# A fitted model's guesses for real and hypothetical materials (not simulated directly)

According to ML-HSE06 with spin–orbit coupling, InAs/Al0.8125Ga0.1875As0.625Sb0.375 on InAs(001) (remark: this method failed a lab check) has a hole barrier from the first layer into the second of -0.10 eV.
According to ML-HSE06 with spin–orbit coupling, the In0.8125Al0.1875As0.5P0.5/Al0.6875In0.3125As heterojunction, strained to InP (001) (remark: this method failed a lab check) has a hole barrier from the first layer into the second of 0.00 eV.
According to ML-HSE06 with spin–orbit coupling, the indium arsenide/In0.125Ga0.875As0.5P0.5 heterojunction, strained to Zn0.125Cd0.875Se (001) (remark: this method failed a lab check) has a hole barrier from the first layer into the second of -0.08 eV.
At the ML-HSE06 with spin–orbit coupling level, the ZnSe0.8125S0.1875/Al0.5In0.5P heterojunction, strained to GaP (110) (remark: this method failed a lab check) shows a hole barrier from the first layer into the second of -0.35 eV.
According to ML-HSE06 with spin–orbit coupling, the In0.4375Ga0.5625As0.9375Sb0.0625/Ga0.3125Al0.6875Sb heterojunction, strained to AlP (001) (remark: this method failed a lab check) has a hole barrier from the first layer into the second of -0.56 eV.
At the ML-HSE06 with spin–orbit coupling level, the zinc telluride/MgSe0.75S0.25 heterojunction, strained to InAs (001) (remark: this method failed a lab check) shows a hole barrier from the first layer into the second of 1.71 eV.
At the ML-HSE06 with spin–orbit coupling level, the In0.375Al0.4375Ga0.1875As/Ga0.0625In0.9375As heterojunction, strained to InP (001) (remark: this method failed a lab check) shows a hole barrier from the first layer into the second of -0.32 eV.
At the ML-HSE06 with spin–orbit coupling level, In0.625Ga0.375As/Zn0.4375Cd0.3125Mg0.25Se on InP(001) (remark: this method failed a lab check) shows a hole barrier from the first layer into the second of 1.07 eV.